Surrogate-model predictions for possibly hypothetical materials:

crystal & space group & system & functional & remark & charge-state transition level (0/-) referenced to the VBM [eV] \\
\hline
Ca2Si2Sb3P & C2 & tin at the silicon position & ML-r2SCAN+rVV10 with HSE06 band edges & further charges may be stable & 1.20 \\
potassium tellurate(IV) & P-3 & indium at the tellurium position & ML-r2SCAN with HSE06 band edges & further charges may be stable & 2.66 \\
Lu3NbSb2O12 & P31m & ruthenium at the lutetium position & ML-r2SCAN with HSE06 band edges & further charges may be stable & 3.58 \\
EuMg(CO3)2 & R-3 & Cr on Eu's site & ML-r2SCAN with HSE06 band edges & further charges may be stable & 3.07 \\
zinc selenogallate & I-4 & selenium-on-zinc antisite & ML-DD-RSH-CAM & further charges may be stable & 2.07 \\
K3C6O2N8H & C2/c & potassium-on-oxygen antisite & ML-DD-RSH-CAM & further charges may be stable & 5.08 \\
CaZrGe2O7 & C2 & aluminum at the germanium position & ML-HSE06 & further charges may be stable & 1.08 \\
CuBiO2 & P1 & copper-on-bismuth antisite & ML-HSE06 & further charges may be stable & 0.27 \\
triclinic dimagnesium diborate & - & beryllium at the boron position & ML-r2SCAN with HSE06 band edges & further charges may be stable & 1.93 \\
BeP2 & C2/c & Pd on P's site & ML-DD-RSH-CAM & further charges may be stable & 1.08 \\
Mg2Sn2As3P & C2 & zinc at the magnesium position & ML-HSE06 & further charges may be stable & 1.95 \\
Ce3CuSiS7 & P63 & Ce on Cu's site & ML-r2SCAN+rVV10 with HSE06 band edges & further charges may be stable & 2.50 \\
InAl4BiSb4 & P3m1 & Sb vacancy & ML-r2SCAN+rVV10 with HSE06 band edges & further charges may be stable & 0.31 \\
CuHg2InS4 & Pmn21 & Cr on In's site & ML-r2SCAN with HSE06 band edges & further charges may be stable & 0.84 \\
Ba2CeTiO6 & P4mm & Y on Ce's site & ML-HSE06 & further charges may be stable & 0.61 \\
Mg2VN3 & Cmc21 & copper at the magnesium position & ML-DD-RSH-CAM & further charges may be stable & 2.15 \\
MgBeTe2 & I-42d & beryllium-on-tellurium antisite & ML-r2SCAN+rVV10 with HSE06 band edges & further charges may be stable & 1.97 \\
AgAlSeS & Cc & C on S's site & ML-HSE06 & further charges may be stable & 0.98 \\
Ag2Al2SeS3 & C2 & sulfur vacancy & ML-HSE06 & further charges may be stable & 2.58 \\
SrCu2GeS4 & P3221 & Ga on Ge's site & ML-HSE06 & further charges may be stable & 0.12 \\
KNaSeO4 & I-4 & interstitial potassium & ML-HSE06 & further charges may be stable & 4.77 \\
MgSnS2 & R-3m & tin-on-sulfur antisite & ML-r2SCAN+rVV10 with HSE06 band edges & further charges may be stable & 0.35 \\
MgMnGa4Se8 & P-4 & N on Se's site & ML-DD-RSH-CAM & further charges may be stable & 1.37 \\
FrCuSb2S4 & C2/c & Ni on Fr's site & ML-HSE06 & further charges may be stable & 1.25 \\